Estimates for ideal, clean interfaces

With ML-r²SCAN+rVV10, we obtain for a film of LaSn3(100) on Al(111) a work of separation of 1.49 J/m².
Calculations on a film of B6As(01-12) on Ag2SeO4(001) with ML-r²SCAN+rVV10 yield a work of separation of 2.89 J/m².
Calculations on R-3m CsICl2(12-32) on P63/mmc SrCuAs(10-10) with ML-r²SCAN+rVV10 yield a work of separation of 1.32 J/m².
Calculations on a film of Ta5B6(010) on ZrS(001) with ML-r²SCAN+rVV10 yield a work of separation of 2.6 J/m².
Calculations on a film of MgPd(110) on NbRu(101) with ML-r²SCAN+rVV10 yield a work of separation of 3.61 J/m².
Calculations on a film of SrSe(100) on SnSb2Te4(0001) with ML-r²SCAN+rVV10 yield a work of separation of 0.33 J/m².
With ML-r²SCAN+rVV10, we obtain for a film of Fe2B(211) on SrHg(111) a work of separation of 1.88 J/m².
Calculations on In(101) on TiAl-ended Ti3AlC(111) (antiperovskite structure) with ML-r²SCAN+rVV10 (remark: this method has passed no lab check, and failed one on pairs that react) yield a work of separation of 2.5 J/m².